According to ML-r²SCAN+rVV10, amorphous Pb-Se-As (5 at.% Se and 3 at.% As, balance Pb) (remark: a learned potential made the glass) has a ⟨CN⟩ of 5.7.

According to ML-DFT (r2SCAN), Zr2Fe2CoIr3 (P-3m1, trigonal) has a magnetization of 0.784 T.

According to ML-DFT (r2SCAN), In8Ga2Sn (C2/m, monoclinic) has a R(450 nm) of 87.5 %.

According to ML-DFT (r2SCAN), CePt2In2 (P2_1/m, monoclinic) has a max. plasma freq. of 3.93 eV.